* La₃PdAl₃Sn₂ (space group P-62m): ML-DFT-r2SCAN incompressibility 68 GPa